Surrogate-model predictions

HfZrO4 [Pc], Zn_Zr substitution beside aluminum on the hafnium site, an ordered alloy by surrogate HSE06 (remark: shallow levels aren't counted) → ε(+1/0) measured down from the conduction band edge 4.97 eV
alpha-GaN, S on the N sublattice with a vacancy on the Ga sublattice as its nearest neighbour by ML-predicted HSE06 (remark: shallow levels aren't counted) → distance of the 0/-1 level below the conduction band 1.7 eV
β-Ga2O3 [C2/m], complex of Al replacing a Ga atom and substitutional Mo on the Ga sublattice by ML-predicted HSE06 (remark: shallow levels aren't counted) → CBM-referenced depth of ε(+3/+2) 2.86 eV
monoclinic HfO2, N on O's site next to interstitial Be by ML-HSE06 (remark: shallow levels aren't counted) → +7/+6 thermodynamic level below the CBM 5.36 eV
wurtzite ZnO [P63mc], 1NN complex of Sb substituting for Zn with a vacancy left by a missing Zn atom by ML-estimated HSE06 (remark: shallow levels aren't counted) → charge transition level (+2/+1) below the conduction band minimum 2.42 eV
4H-SiC, Cl-on-C substitution and Se occupying one C site side by side by surrogate HSE06 (remark: shallow levels aren't counted) → ε(0/-1) measured down from the conduction band edge 0.2 eV
zinc-blende GaAs [F-43m], As on the Ga site paired with P at a Ga site by ML-HSE06 (remark: shallow levels aren't counted) → charge transition level (+1/0) below the conduction band minimum 0.5 eV
alpha-quartz SiO2, complex of Cu replacing a Si atom and an extra, interstitial Li atom by estimated HSE06 (remark: shallow levels aren't counted) → ε(0/-1) measured down from the conduction band edge 5.54 eV
cubic In2O3, Zr on In's site next to interstitial Fe by estimated HSE06 (remark: shallow levels aren't counted) → distance of the +2/+1 level below the conduction band 0.46 eV
2H-AlN, La atom occupying an Al site beside an As_N substitution by estimated HSE06 (remark: shallow levels aren't counted) → CBM-referenced depth of ε(+3/+2) 4.91 eV
diamond cubic Si, Se on Si's site next to interstitial K by ML-HSE06 (remark: shallow levels aren't counted) → +3/+2 level below the conduction band minimum 1.13 eV
monoclinic ZrO2, single Ge atom replacing Zr adjacent to substitutional I on the O site by surrogate HSE06 (remark: shallow levels aren't counted) → +5/+3 transition level relative to the CBM (downward) 5.03 eV
germanium, N-on-Ge substitution and substitutional K on the Ge site side by side by surrogate HSE06 (remark: shallow levels aren't counted) → depth of the +1/0 level below the CBM 0.74 eV
β-Si3N4 [P63/m], Al_Si substitution next to a K interstitial by estimated HSE06 (remark: shallow levels aren't counted) → depth of the 0/-2 level below the CBM 0.44 eV
θ-Al2O3, Ta in place of one Al atom next to an extra, interstitial Fe atom by ML-predicted HSE06 (remark: shallow levels aren't counted) → transition level below conduction band (-1/-2) 0.23 eV